# Surrogate-model predictions for real and hypothetical materials

1. CoCuPt [P4/nmm]: ML-DFT-r2SCAN (remark: without LO-TO splitting) ω_max(Γ) 269 cm^-1
2. ZrSiS(001)/InPO4(010) Schottky contact: ML-r2SCAN+rVV10 with HSE06 band edges (remark: this method failed a lab check) Ec − EF at the interface 0.46 eV
3. RbTbSe2 [R-3m], (10-14) surface: ML-DFT-r2SCAN (remark: 4f levels left out) ionization potential (IP) 4.73 eV
4. Er5Si3/Si(110) stack, with interfacial Al: ML-r2SCAN with HSE06 band edges (remark: this method failed a lab check; 4f levels left out) Ec − EF at the interface 0.38 eV
5. amorphous InPrO3 on Si: ML-r2SCAN with hybrid band edges (remark: a learned potential made the glass; this method failed a lab check; 4f levels left out) CBO (barrier for electrons) 0.04 eV
6. HgxZn1−xTe (x = 0.375)/MgTe heterojunction (substrate: MgS0.125Se0.0625Te0.8125(001)): ML-HSE06 + spin-orbit coupling (remark: this method failed a lab check) VBO (first layer relative to the second layer) 0.95 eV
7. YS/SiGe(100) stack: ML-r2SCAN with HSE06 band edges (remark: this method failed a lab check) Ec − EF at the interface 0.82 eV
8. a-Sb41In31Te28: ML-r2SCAN+rVV10 (remark: a learned potential made the glass) mass density (ρ) 6.16 g cm⁻³
9. K2Na5AgGe6P8 [P63/mmc]: ML-r2SCAN+rVV10 heat of formation -0.37 eV per atom
10. Sc6SiS3 [P21/m]: ML-DFT-r2SCAN ħω_p 1.69 eV
11. FeO6Y3 [Cmc21]: ML-r2SCAN, with HSE06's ε∞ ε(0) 14.1
12. AgAsMnO4 [Pnma], neutral vacancy on the Mn sublattice, Mn-rich: ML-r2SCAN+U ΔEf 4.72 eV
13. Ta3PdAu [I4mm], (001) surface: ML-RPBE DFT-RPBE adsorption energy E_ads of H -0.14 eV
14. HgF2(111) grown on cubic ZnS(100), coincidence cell 2: ML-r2SCAN+rVV10 (remark: this method failed a lab check) work of separation per unit area 1.34 J/m²
15. C7Nb2Ti6 [P4332], carbon–titanium anti-site defect pair, charge: 0: ML-DFT-r2SCAN site-exchange energy for two neighboring atoms 12.28 eV
16. BaAgLaS3 [Cmcm], Ag migration by the vacancy mechanism, charge: 1, path: the easiest: ML-r2SCAN on a learned potential's paths barrier height for migration 1.59 eV
17. Al2CoGeMn2 [P4/mmm], (100)-oriented surface: ML-DFT-r2SCAN electron work function 4.34 eV
18. amorphous Si75B15Ca10 oxynitride with 78% N: ML-r2SCAN+rVV10 (remark: a learned potential made the glass) formation energy per atom -1.46 eV per atom
19. a-Sb19Ga13Te68: ML-r2SCAN+D3 (remark: a learned potential made the glass) formation energy per atom -0.08 eV per atom
20. Sr3P2O8(0001) grown on Rb2HgO2(001): ML-r2SCAN+rVV10 (remark: this method failed a lab check) work of separation per unit area 0.69 J/m²
21. KNbO3/LaAlxY1−xO3 (x = 0.5) heterojunction (substrate: PbHfO3(001)): an ML model of a dielectric-dependent hybrid + spin-orbit coupling (remark: this method failed a lab check) VBO (first layer relative to the second layer) 0.41 eV
22. Sc in the Mo matrix (T = 450 K): ML-DFT-r2SCAN Gibbs free energy of grain boundary segregation -0.58 eV
23. Bi31CrO32Se16 [Cmm2]: ML-DFT-r2SCAN (remark: without LO-TO splitting) ω_max(Γ) 570 cm^-1
24. Ag2MgS4Sn [I-4], (100)-oriented surface: ML-r2SCAN+rVV10 ionization potential (IP) 6.05 eV
25. C2HfPb3Sc2 [C2/m]: ML-DFT-r2SCAN heat of formation -0.58 eV per atom
26. amorphous Si56B44 oxynitride with 16% N: ML-r2SCAN+rVV10 (remark: a learned potential made the glass) mass density (ρ) 2.13 g cm⁻³
27. RbAg2NbCl8 [P-1]: ML-r2SCAN+rVV10, without spin-orbit coupling, averaged at 300 K, over all directions avg. mh* 1.82 m0
28. Cr3Ga on Si(001), with segregated Mg: ML-DFT-r2SCAN interface energy E_int 1.25 J/m²
29. Cr6Mg [R-3m], (01-12)-oriented surface: an ML model of the study of adsorption in HSE06 (starting from r2SCAN+rVV10's structures) Ead of O using HSE06 -2.06 eV
30. Cu(111) on Pd2Si(10−11) (Fe2P structure): ML-r2SCAN+rVV10 (remark: this method failed a lab check) interface separation energy 2.76 J/m²
31. MgAl2S4 [R-3m], Li on Mg's site: ML-DD-RSH-CAM (remark: further charges may be stable) (+1/0) level relative to the valence band maximum 0.36 eV
32. Sn(100)/1L PtSe2 contact: ML-r2SCAN+rVV10 work of separation without relaxation 0.49 J/m²